orthorhombic ScGaSb2 in Pnma
functional: ML-DFT (r2SCAN)
phonon-limited resistivity at 300 K: 49 μΩ cm